ML estimates for real and hypothetical materials:

NpOCl2 (Immm, No. 71) / ML-r2SCAN+rVV10 (remark: without LO-TO splitting) / highest Γ-point phonon frequency 503 cm⁻¹